Neural-network predictions for real and hypothetical materials:

- tetragonal SrHBr (001)/perovskite YScO$_3$ (100): ML-r2SCAN+rVV10 with HSE06 band edges valence-band edge of the film above that of the substrate 0.5 eV
- defect chalcopyrite ZnAl$_2$Se$_4$ (100)/cubic Si (110), fit 2: ML-r2SCAN+rVV10 with HSE06 band edges valence-band edge of the film above that of the substrate -1.0 eV
- Pnma LaInO3(100) on Pnnm FeP2(101): ML-r2SCAN+rVV10 with HSE06 band edges valence-band edge of the film above that of the substrate -2.4 eV
- zinc-blende AlSb (110)/ferroelectric orthorhombic ZrO$_2$ (210): ML-r2SCAN+rVV10 with HSE06 band edges valence-band edge of the film above that of the substrate 3.9 eV
- P2/c MgWO4(110) on I4/mmm CaO2(001): ML-r2SCAN+rVV10 with HSE06 band edges valence-band edge of the film above that of the substrate -1.7 eV
- F-43m CdS(110) on I-42d MgGeP2(001): ML-r2SCAN+rVV10 with HSE06 band edges valence-band edge of the film above that of the substrate -0.8 eV
- orthorhombic Bi$_2$O$_2$S (110)/orthorhombic KCuO$_2$ (010): ML-r2SCAN+rVV10 with HSE06 band edges valence-band edge of the film above that of the substrate 1.3 eV
- Pnma SrCO3(001) on P63/mmc MoTe2(0001): ML-r2SCAN+rVV10 with HSE06 band edges valence-band edge of the film above that of the substrate -1.0 eV
- monoclinic Zn$_3$Mo$_2$O$_9$ (001)/kesterite Cu$_2$ZnSnS$_4$ (100): ML-r2SCAN+rVV10 with HSE06 band edges valence-band edge of the film above that of the substrate -1.7 eV
- cubic BAs (111)A/tetragonal La$_2$O$_2$Te (103): ML-r2SCAN+rVV10 with HSE06 band edges valence-band edge of the film above that of the substrate 1.0 eV
- trigonal CaCd$_2$As$_2$ (10-11)/cubic BaSnO$_3$ (110), fit 2: ML-r2SCAN+rVV10 with HSE06 band edges valence-band edge of the film above that of the substrate 3.0 eV
- tetragonal Ca$_4$Sb$_2$O (001)/α-SeO$_2$ (100): ML-r2SCAN+rVV10 with HSE06 band edges valence-band edge of the film above that of the substrate 4.1 eV
- cubic CsPbF$_3$ (100)/monoclinic Zn$_3$Mo$_2$O$_9$ (10-2): ML-r2SCAN+rVV10 with HSE06 band edges valence-band edge of the film above that of the substrate 1.9 eV
- hexagonal WS$_2$ (0001)/tetragonal CuBSe$_2$ (110): ML-r2SCAN+rVV10 with HSE06 band edges valence-band edge of the film above that of the substrate 0.2 eV
- P-3m1 ZrS2(0001) on P-3m1 SrMg2As2(0001): ML-r2SCAN+rVV10 with HSE06 band edges valence-band edge of the film above that of the substrate -1.2 eV
- P42/mnm SnO2(100) on I-42d AgAlSe2(110): ML-r2SCAN+rVV10 with HSE06 band edges valence-band edge of the film above that of the substrate -2.6 eV